Machine-learning estimates, not calculations

Fm-3m Pt(111) on Fm-3m NiSi2(110) was studied in ML-estimated r²SCAN+rVV10, where its work of separation equals 3.87 J/m². Within ML-estimated r²SCAN+rVV10, P63/mmc InSe(0001) on R3c Ag3AsS3(11-20) is found to have a work of separation of 0.28 J/m². AlSb(110) on top of CdGeAs₂(101) was studied in ML-estimated r²SCAN+rVV10, where its work of separation equals 0.78 J/m². Within ML-estimated r²SCAN+rVV10, TbHg(100) on top of SrS(100) (remark: this method failed a lab check: work of separation) is found to have a work of separation of 0.93 J/m². P6/mmm SrAg5(10-10) on Im-3m Ta(100) was studied in ML-estimated r²SCAN+rVV10, where its work of separation equals 2.93 J/m². CuAu₃(110) on top of V₂AlC(0001) was studied in ML-estimated r²SCAN+rVV10, where its work of separation equals 3.87 J/m². TaO₂(100) on top of Pd₂Si(0001) was studied in ML-estimated r²SCAN+rVV10, where its work of separation equals 1.28 J/m². Within ML-estimated r²SCAN+rVV10, Im-3m Ta(111) on P63/mmc Ti3AlC2(0001) is found to have a work of separation of 3.87 J/m².